Every entry in this file is a machine-learned estimate of what the listed functional would return, not a calculated or measured result. Some random noise has been added.

If you need the minimum segregation energy (interface minus semiconductor interior, at the most favourable site) for an interface between VIr and Si(111) containing Ni at an interstitial site (remark: an idealized interface), estimated r2SCAN gives about -1.7 eV.
For a single O interstitial bound to the MgV cluster in Ge (Fd-3m), estimated HSE06 gives the incremental binding energy (separate cluster and interstitial minus the combined complex, all neutral) as 2.3 eV.
Using estimated r2SCAN, we find that the relaxed work of separation (cost per unit area of detaching the film, with the impurity on the more favourable face) for Ta2C(01-11) (anti-CdI2 structure) coated with CuAu(101), with C at a dose of 1.9e14 cm^-2 at the boundary (remark: not checked against measurements) is about 2.5 J/m².
Using estimated r2SCAN, we find that the bulk-to-interface segregation energy for interstitial Mn at the interface of IrSi on SiGe(110) (remark: an idealized interface) is -1.4 eV.
In estimated HSE06, the pairing energy (isolated neutral defects minus neutral pair, positive if bound) associated with the Li_i defect with substitutional La on the Si site as its nearest neighbour in SiGe, ordered as zinc blende (the real alloy is random) is 2.0 eV.
If you need the relaxed work of separation (cost per unit area of detaching the film, with the impurity on the more favourable face) for Hf(0001) in contact with ZrO2(210) (polar orthorhombic hafnia structure) across an interface containing 3.4e14 atoms/cm² of O (remark: this method failed a lab check: a work of adhesion's change between two substrates), estimated r2SCAN+rVV10 gives 1.6 J/m2.
The estimated r2SCAN+rVV10 number for the separation energy per unit area (after relaxation, impurity kept on the side that minimizes the energy) of Nb(110) bonded to Ta2C(01-11) (anti-CdI2 structure) with 1/4 ML of N in between (remark: this method has passed no lab check, and failed one on pairs that react) is about 3.53 J/m².
For the relaxed separation energy per unit area of a layer of Mg(0001) on a substrate of rhombohedral MoB2-type MoB2(10-14) with Mn at 2.6 atoms per nm² sandwiched between them (remark: not checked against measurements), estimated r2SCAN yields 2.6 J/m2.
With the estimated HSE06 functional, the neutral-pair binding energy for a vacant Se site in monolayer MoSe2 after capturing one Cl atom adsorbed on the sheet works out to about 3.9 eV.
What does estimated r2SCAN give for the best-site segregation energy of substitutional P at the interface between TaSi2 (CrSi2 type) and SiGe(110) (remark: an idealized interface)? about -0.9 eV.
